Machine-learning estimates, not calculations

Immm Ti3B4(001) on P63/mmc BaAgSb(10-12)
functional: ML-r²SCAN+rVV10
remark: this method failed a lab check: work of separation
work of separation per unit area: 1.57 J/m^2